# Properties predicted by machine learning for materials that may not exist

| Formula | Functional | Band offset VBM(CdTe) − VBM(SrTiO₃) [eV] |
|---|---|---|
| film of cubic CdTe (111)B on cubic SrTiO₃ (100), lattice match 2 | ML-r²SCAN+rVV10 with HSE06 band edges | 2.14 |